| Compound | Symmetry | Method | Estimated E_gap [eV] |
|---|---|---|---|
| ordered K1.125Rb0.875NaAs0.875P0.125 | P-3m1 | ML-HSE06 | 0.97 |
| Ba2GeRhO6 | Fm-3m | ML-HSE06 | 0.11 |
| ordered Sn0.75Si0.25O2 | P21/c | ML-HSEsol | 3.35 |
| YIn10BiSe2 | P6/mmm | ML-HSE06 | 0.00 |
| Sr4SbWO3F13 | P4/n | ML-HSE06 | 5.46 |
| CaCdF4 | I41/amd | ML-HSE06 | 6.64 |
| B3H4 | P21/m | ML-GW (G0W0@r2SCAN) | 8.23 |
| In3Co3Sn6Bi3As4 | P31m | ML-HSE06 | 0.00 |